Estimated by a model fitted to DFT

compound & theory & remark & work of separation [J/m²] \\
\hline
NiAl(110)/La$_2$SiO$_5$(−101) (X1 oxyorthosilicate type) & ML-estimated r²SCAN+rVV10 & this method failed a lab check: a work of adhesion's change between two substrates & 1.25 \\
trigonal Ti$_6$O(0001) grown on cubic YSb(100) & ML-estimated r²SCAN+rVV10 & - & 2.34 \\